Formula & Symmetry & Case & Theory & Remark & Result \\
\hline
Rh (001)–YAlO₃ (010) interface & - & - & ML-r2SCAN+rVV10 with HSE06 band edges & - & electron barrier height 4.32 eV \\
Cr₇Ni₉Re & #164 & (101̄1) face & ML-DFT-r2SCAN & - & E_surf 2.49 J/m2 \\
Cu₂O₄Si & #62 & - & ML-r2SCAN+U & - & conduction-band effective mass 9.4 m_e \\
Zr₃GeO₈ (001) (I4̄2m) on top of AlInN₂ (010) (Pmc2₁) [wurtzite (10-10)] & - & - & ML-r2SCAN+rVV10 with HSE06 band edges & - & valence band offset Ev(Zr₃GeO₈) − Ev(AlInN₂) -1.97 eV \\
La₂MnO₆Sr & #14 & point defect V_O (q = 0), O-rich limit & ML-r2SCAN+U & - & formation enthalpy 3.96 eV \\
InAlN2 & Pna21 & O on N's site & an ML model of the study of a defect (r2SCAN, against HSE06's band edges) & further charges may be stable & defect formation energy (DFE) with EF at the center of the band gap, under defect-favoring growth conditions 0.05 eV \\
CdCl₆CsErRb₂S & #71 & - & ML-r2SCAN+rVV10 & - & hole effective mass mh* 1.31 m_e \\
amorphous titanium germanium aluminum oxide (Ti₀.₇Ge₀.₂₁Al₀.₀₉O₁.₉₅₅) & - & - & ML-r2SCAN+rVV10 & a learned potential made the glass & mass per unit volume 3.91 g/cm^3 \\
sodium tetrafluoroaurate & #15 & point defect V_F & ML-DD-RSH-CAM & further charges may be stable & trap level Et − Ev (+1/0) 4.19 eV \\
F₈OSb₂ & #15 & (111̄) face & ML-r2SCAN+rVV10 & - & E_surf 0.16 J/m2 \\
largely disordered Zn₃Pt on a ZrO₂ substrate & - & - & ML-DFT-r2SCAN & a learned potential made the glass & work of separation W_sep without relaxation 1.34 J/m2 \\
KTa0.25Sb0.75O3/Ba0.5Sr0.5TiO3 on KTaO3(001) & - & - & an ML model of a dielectric-dependent hybrid with spin–orbit coupling & this method failed a lab check & conduction band offset Ec(Ba₀.₅Sr₀.₅TiO₃) − Ec(KTa₀.₂₅Sb₀.₇₅O₃) 1.06 eV \\